Estimates for ideal, clean interfaces

compound, theory, remark, work of separation [J/m2]
face-centered cubic Ni(100) on top of rhombohedral InF3(0001), surrogate r2SCAN+rVV10, this method failed a lab check: work of separation, 1.04
fluorite-type NiSi2(111) on top of rhombohedral ZnTiO3(0001), surrogate r2SCAN+rVV10, this method failed a lab check: work of separation, 1.13
I-42d SiO2(100) on I4/mmm Ba2ZrS4(001), surrogate r2SCAN+rVV10, -, 1.7
tetragonal W2B(101) on top of body-centered tetragonal In(001), surrogate r2SCAN+rVV10, -, 2.79
Ni(001) coating on TiSi(110), surrogate r2SCAN+rVV10, "this method has passed no lab check, and failed one on pairs that react", 4.45
Pm-3n Mo3Si(110) on Ibam Ba2ZnBi2(010), surrogate r2SCAN+rVV10, this method failed a lab check: work of separation, 1.61
cubic PtSn2(111) on top of antifluorite Rh2P(111), surrogate r2SCAN+rVV10, -, 1.9
L12 VIr3(111) on top of rhombohedral Ge4As2Te7(0001), surrogate r2SCAN+rVV10, this method failed a lab check: work of separation, 1.84
Pm-3m TiRu(110) on P6/mmm CoSn(10-10), surrogate r2SCAN+rVV10, -, 3.68
L12 Ni3Si(100) on top of orthorhombic Hf3AlN(010), surrogate r2SCAN+rVV10, -, 5.13
hexagonal Ho(10-10) on top of orthorhombic BaTiO3(100), surrogate r2SCAN+rVV10, this method failed a lab check: work of separation, 2.91
I4/mcm SrS2(112) on Fm-3m Mg2Sn(110), surrogate r2SCAN+rVV10, -, 1.32
trigonal Er2O2Se(01-11) on top of cubic Si(100), surrogate r2SCAN+rVV10, -, 1.44
cubic LaZn(100) on top of body-centered tetragonal In(110), surrogate r2SCAN+rVV10, -, 1.91
tetragonal TaO2(100) on top of tetragonal InBi(001), surrogate r2SCAN+rVV10, -, 0.68
orthorhombic YGe3(010) on top of tetragonal Mo2B(001), surrogate r2SCAN+rVV10, -, 4.61
tetragonal VNi3(001) on top of trigonal AgScSe2(10-12), surrogate r2SCAN+rVV10, this method failed a lab check: work of separation, 2.16
cubic LiZn(111) on top of WC-type ZrTe(11-20), surrogate r2SCAN+rVV10, -, 1.2
Fe(110) coating on Sr-terminated SrZrO3(101), surrogate r2SCAN+rVV10, this method failed a lab check: a work of adhesion's change between two substrates, 1.14
rhombohedral KErTe2(10-11) on top of monoclinic HfO2(10-1), surrogate r2SCAN+rVV10, -, 0.88
tetragonal HfH2(112) on top of orthorhombic TlF(001), surrogate r2SCAN+rVV10, this method failed a lab check: work of separation, 1.31
orthorhombic Hf3AlN(010) on top of β-Mo2N(001), surrogate r2SCAN+rVV10, -, 3.95
Pm-3m ZrRu(110) on Fd-3m ZrMo2(111), surrogate r2SCAN+rVV10, -, 4.76
orthorhombic Fe3Al2Si4(021) on top of orthorhombic YGe3(001), surrogate r2SCAN+rVV10, -, 2.28
cubic Na2Se(111) on top of trigonal MgI2(0001), surrogate r2SCAN+rVV10, -, 0.18
hcp Er(10-10) on top of cubic KBr(110), surrogate r2SCAN+rVV10, this method failed a lab check: work of separation, 0.48
Re(0001) coating on OsB2(210), surrogate r2SCAN+rVV10, "this method has passed no lab check, and failed one on pairs that react", 4.27
NaCl-type ThSe(100) on top of CsCl-type TbZn(111), surrogate r2SCAN+rVV10, -, 1.7
orthorhombic PtSi(100) on top of cubic Cu3Au(100), surrogate r2SCAN+rVV10, -, 3.35
hexagonal Nb3Se4(11-20) on top of orthorhombic Cu3Sn(001), surrogate r2SCAN+rVV10, -, 0.65
marcasite-type CuSe2(101) on top of cubic LaTe(100), surrogate r2SCAN+rVV10, -, 2.16
cubic NbO(100) on top of orthorhombic ZrGe2(010), surrogate r2SCAN+rVV10, -, 3.67